At the ML-HSE06 hybrid DFT level, N on S's site in ScInS2 (R3m) (remark: further charges may be stable) shows an acceptor ionization energy (0/−) of 0.00 eV.
According to ML-DD-RSH-CAM, P-site Si (Si_{P}) in P2 Rh1 (P21/c) (remark: further charges may be stable) has an acceptor ionization energy (0/−) of 0.00 eV.
According to ML-DD-RSH-CAM, an O vacancy (V_{O}) in Al1 Na1 O1 S1 (Pmc21) (remark: further charges may be stable) has an acceptor ionization energy (0/−) of 5.95 eV.
According to ML-r²SCAN with HSE06 band edges, a native Hg interstitial (Hg_{i}) in As1 Hg1 (P-3m1) (remark: further charges may be stable) has an acceptor ionization energy (0/−) of 0.53 eV.
At the ML-r²SCAN+rVV10 with HSE06 band edges level, Sb-site Te (Te_{Sb}) in Sb1 Sc1 Se3 (P21/m) (remark: further charges may be stable) shows an acceptor ionization energy (0/−) of 0.36 eV.
At the ML-r²SCAN+rVV10 with HSE06 band edges level, In-site Sn (Sn_{In}) in ordered In0.2Al0.8Sb (Imm2) (remark: further charges may be stable) shows an acceptor ionization energy (0/−) of 1.39 eV.
At the ML-r²SCAN+rVV10 with HSE06 band edges level, Tl-site Pb (Pb_{Tl}) in Br3 Tl1 (R-3) (remark: further charges may be stable) shows an acceptor ionization energy (0/−) of 1.39 eV.
At the ML-r²SCAN+rVV10 with HSE06 band edges level, H vacancy in C10H8N6S2Zn (Cmce) (remark: further charges may be stable) shows an acceptor ionization energy (0/−) of 2.29 eV.
According to ML-HSE06 hybrid DFT, a Cu antisite on the Mn site (Cu_{Mn}) in Cu2 Hf1 Mn1 S4 (C2/c) (remark: further charges may be stable) has an acceptor ionization energy (0/−) of 0.22 eV.
According to ML-r²SCAN with HSE06 band edges, Cl on O's site in ErSe2SbO9 (C2/c) (remark: further charges may be stable; 4f levels left out) has an acceptor ionization energy (0/−) of 2.71 eV.
According to ML-r²SCAN with HSE06 band edges, a Ta antisite on the Al site (Ta_{Al}) in Al1 Ba2 O6 Ta1 (P-3m1) (remark: further charges may be stable) has an acceptor ionization energy (0/−) of 4.57 eV.
According to ML-r²SCAN with HSE06 band edges, N on O's site in BaZn2O3 (Immm) (remark: further charges may be stable) has an acceptor ionization energy (0/−) of 1.30 eV.
According to ML-r²SCAN with HSE06 band edges, C on S's site in Ag3Cu3P2S8 (P1) (remark: further charges may be stable) has an acceptor ionization energy (0/−) of 0.76 eV.
According to ML-DD-RSH-CAM, an O vacancy (V_{O}) in Li1 O4 Rb1 W1 (Cc) (remark: further charges may be stable) has an acceptor ionization energy (0/−) of 8.37 eV.
At the ML-HSE06 hybrid DFT level, O-site Cl (Cl_{O}) in Ce2 O4 (C2/m) (remark: further charges may be stable) shows an acceptor ionization energy (0/−) of 3.45 eV.
At the ML-r²SCAN+rVV10 with HSE06 band edges level, In-site Mg (Mg_{In}) in Cd1 In1 P1 Se1 (R3m) (remark: further charges may be stable) shows an acceptor ionization energy (0/−) of 0.03 eV.
At the ML-HSE06 hybrid DFT level, a Cu vacancy (V_{Cu}) in Cu1 Nd1 S2 (P21/c) (remark: further charges may be stable; 4f levels left out) shows an acceptor ionization energy (0/−) of 0.00 eV.
According to ML-r²SCAN+rVV10 with HSE06 band edges, interstitial Te in TeF6 (Pnma) (remark: further charges may be stable) has an acceptor ionization energy (0/−) of 5.82 eV.
According to ML-HSE06 hybrid DFT, In-site vanadium in ordered In0.5Al0.5Sb (I-42d) (remark: further charges may be stable) has an acceptor ionization energy (0/−) of 0.84 eV.
According to ML-r²SCAN with HSE06 band edges, Nb on Zr's site in Sr7Zr(BO3)6 (R-3) (remark: further charges may be stable) has an acceptor ionization energy (0/−) of 4.26 eV.
According to ML-r²SCAN+rVV10 with HSE06 band edges, S-site N (N_{S}) in Cs1 Na1 S1 (P4/nmm) (remark: further charges may be stable) has an acceptor ionization energy (0/−) of 2.75 eV.
According to ML-HSE06 hybrid DFT, C on N's site in BeWN2 (P63/mmc) (remark: further charges may be stable) has an acceptor ionization energy (0/−) of 0.01 eV.
At the ML-DD-RSH-CAM level, Zn-site Cu (Cu_{Zn}) in minrecordite (CaZn(CO3)2) (remark: further charges may be stable) shows an acceptor ionization energy (0/−) of 5.37 eV.
At the ML-r²SCAN+rVV10 with HSE06 band edges level, a Cd vacancy (V_{Cd}) in ordered CdTe0.25Se0.75 (I-42m) (remark: further charges may be stable) shows an acceptor ionization energy (0/−) of 0.65 eV.